- amorphous In61Sn27Ge12 oxide: ML-r²SCAN (remark: a learned potential made the glass) static k value 15.0
- melt-quenched amorphous SiN:H (43 at.% Si, 18 at.% N and 39 at.% H, mass density 2.274 g cm⁻³): ML-r²SCAN (remark: a learned potential made the glass) static k value 9.5
- melt-quenched amorphous Sn–Lu–Ge–O (17.7 at.% Sn, 8.7 at.% Lu, 8.3 at.% Ge and 65.2 at.% O): ML-r²SCAN (remark: a learned potential made the glass) static k value 13.4
- melt-quenched amorphous SbTeSe (atomic ratio Sb:Te:Se = 23:18:59): ML-r²SCAN (remark: a learned potential made the glass) static k value 26.6
- melt-quenched amorphous Zr–Hf–Al–O (16.7 at.% Zr, 12.6 at.% Hf, 4.8 at.% Al and 65.9 at.% O): ML-r²SCAN (remark: a learned potential made the glass) static k value 20.1
- amorphous Ti35S32Nb17Pb16 oxide: ML-r²SCAN (remark: a learned potential made the glass) static k value 17.9
- amorphous Zr62Y21Si17 oxide: ML-r²SCAN (remark: a learned potential made the glass) static k value 18.7
- amorphous Si55Hf45 oxynitride with 38% N: ML-r²SCAN (remark: a learned potential made the glass) static k value 12.1
- melt-quenched amorphous Mg–Ba–Si–O (30.1 at.% Mg, 8.8 at.% Ba, 7.4 at.% Si and 53.7 at.% O): ML-r²SCAN (remark: a learned potential made the glass) static k value 10.8
- melt-quenched amorphous ZnGeTe (atomic ratio Zn:Ge:Te = 11:32:57): ML-r²SCAN (remark: a learned potential made the glass) static k value 24.7
- melt-quenched amorphous Si–Hf–O–N (20.8 at.% Si, 17.7 at.% Hf, 30.8 at.% O and 30.8 at.% N): ML-r²SCAN (remark: a learned potential made the glass) static k value 13.3
- melt-quenched amorphous Ga–In–O (38.4 at.% Ga, 1.6 at.% In and 60 at.% O): ML-r²SCAN (remark: a learned potential made the glass) static k value 11.4
- melt-quenched amorphous TiAsSeS (atomic ratio Ti:As:Se:S = 44:17:11:28): ML-r²SCAN (remark: a learned potential made the glass) static k value 20.8
- amorphous La88Si8Hf4 oxide: ML-r²SCAN (remark: a learned potential made the glass) static k value 25.1
- melt-quenched amorphous Hf–Si–Y–O (28.6 at.% Hf, 3 at.% Si, 2 at.% Y and 66.3 at.% O): ML-r²SCAN (remark: a learned potential made the glass) static k value 17.5
- melt-quenched amorphous Ti–Hf–Nb–O (14.4 at.% Ti, 9.9 at.% Hf, 7.7 at.% Nb and 67.9 at.% O): ML-r²SCAN (remark: a learned potential made the glass) static k value 24.3